# Predictions of a model fitted to DFT (not first-principles results)

| crystal | method | remark | n-type barrier height [eV] |
|---|---|---|---|
| YSe/AlGaN2(0001) interface | ML-r2SCAN with HSE06 band edges | this method failed a lab check | 1.14 |
| VGe2 on AlGaN2(000-1) | ML-r2SCAN with HSE06 band edges | this method failed a lab check | 1.69 |
| Ir2Si/Ge(111) interface | ML-r2SCAN with HSE06 band edges | this method failed a lab check | 0.71 |
| PdCu/c-BN(110) interface | ML-r2SCAN with HSE06 band edges | this method failed a lab check | 2.92 |
| MoAl5/F-terminated diamond(100) interface | ML-r2SCAN with HSE06 band edges | this method failed a lab check | 1.17 |
| ScGa2/3C-SiC(100) interface | ML-r2SCAN with HSE06 band edges | this method failed a lab check | 0.34 |
| Sc3CoC4/O-terminated diamond(110) interface | ML-r2SCAN with HSE06 band edges | this method failed a lab check | 3.55 |
| WRh3/Ge(110) interface | ML-r2SCAN with HSE06 band edges | this method failed a lab check | 0.60 |
| ScPt3 on AlN(0001) | ML-r2SCAN with HSE06 band edges | this method failed a lab check | 3.16 |
| Ta5Si3 on AlN(10-10) | ML-r2SCAN with HSE06 band edges | this method failed a lab check | 2.50 |
| Zr2Rh on diamond(111) | ML-r2SCAN with HSE06 band edges | this method failed a lab check | 4.10 |
| YCo5/InP(100) interface | ML-r2SCAN with HSE06 band edges | this method failed a lab check | 0.16 |
| ErSi/6H-SiC(0001) interface | ML-r2SCAN with HSE06 band edges | this method failed a lab check; 4f levels left out | 0.89 |
| Sc5Sn3/InAlAs2(110) interface | ML-r2SCAN with HSE06 band edges | this method failed a lab check | 0.32 |
| TiN on 6H-SiC(0001) | ML-r2SCAN with HSE06 band edges | this method failed a lab check | 1.35 |
| Mg2Cu/AlGaN2(0001) interface | ML-r2SCAN with HSE06 band edges | this method failed a lab check | 1.50 |
| WB/GaAs(100) interface | ML-r2SCAN with HSE06 band edges | this method failed a lab check | 0.68 |
| HfIr3/AlSb(110) interface | ML-r2SCAN with HSE06 band edges | this method failed a lab check | 0.95 |
| Ti2In5/β-Ga2O3(100) interface | ML-r2SCAN with HSE06 band edges | this method failed a lab check | 0.32 |
| NbGa3/c-BN(001) interface | ML-r2SCAN with HSE06 band edges | this method failed a lab check | 3.10 |
| Mg2Au/InGaP2(001) interface | ML-r2SCAN with HSE06 band edges | this method failed a lab check | 0.76 |
| V3Ir on 4H-SiC(000-1) | ML-r2SCAN with HSE06 band edges | this method failed a lab check | 1.40 |
| VPd2/Si(110) interface, with segregated Te | ML-r2SCAN with HSE06 band edges | this method failed a lab check | 0.42 |
| ScPd/AlGaAs2(001) interface | ML-r2SCAN with HSE06 band edges | this method failed a lab check | 0.65 |
| Pt5Ga3 on ZnS(001) | ML-r2SCAN with HSE06 band edges | this method failed a lab check | 1.51 |
| Ti2Ga/AlN(0001) interface | ML-r2SCAN with HSE06 band edges | this method failed a lab check | 2.54 |
| TaGe2/InAs(100) interface | ML-r2SCAN with HSE06 band edges | this method failed a lab check | -0.38 |
| Hf2Pd/c-BN(110) interface | ML-r2SCAN with HSE06 band edges | this method failed a lab check | 3.21 |
| BeCu/GaP(100) interface | ML-r2SCAN with HSE06 band edges | this method failed a lab check | 1.20 |
| TiPt8 on AlGaN2(000-1) | ML-r2SCAN with HSE06 band edges | this method failed a lab check | 1.89 |
| TiSi2/AlGaN2(0001) interface | ML-r2SCAN with HSE06 band edges | this method failed a lab check | 1.37 |
| Ru2Si/GaN(0001) interface | ML-r2SCAN with HSE06 band edges | this method failed a lab check | 1.17 |